A fitted model's guesses for known or invented materials

* Lu2Fe4Si2Pt4O21 [I-4, No. 82]: ML-r2SCAN, quasi-harmonic to first order direction-averaged linear expansion coefficient αL(300 K) computed with the r2SCAN functional 5.9 ppm/°C
* junction between GaPSb (Sb content 68.75%) and InP (substrate: Al0.1875Ga0.8125P(001)): ML-HSE06 + spin-orbit coupling (remark: this method failed a lab check) valence band offset (GaP0.3125Sb0.6875 relative to InP) 1.10 eV
* 2L-TaSe2: ML-r2SCAN+rVV10 (remark: this method failed a lab check) interfacial work of separation 0.359 J/m²
* cubic HfC (100)/monoclinic Ba2TiO4 (001), fit 2: ML-r2SCAN+rVV10 with HSE06 band edges (remark: this method failed a lab check) φBn 2.94 eV